Surrogate-model predictions

formula; space group; system; functional; result
GeO2; -; diffusing Cr interstitials, q = +1, α-quartz; surrogate r2SCAN; kinetic barrier to long-range diffusion 0.24 eV
HfO2; -; interstitially diffusing Fe, q = +2, monoclinic; ML-predicted r2SCAN; hopping barrier for long-range diffusion 3.41 eV
3C-SiC; -; Ni on interstitial sites in charge state +2; surrogate r2SCAN; migration enthalpy 2.79 eV
ZnTe; F-43m; O migration by the vacancy mechanism, zinc-blende, on Te's site, paired with a vacancy of Te, charge +4; ML-predicted r2SCAN; migration energy 1.27 eV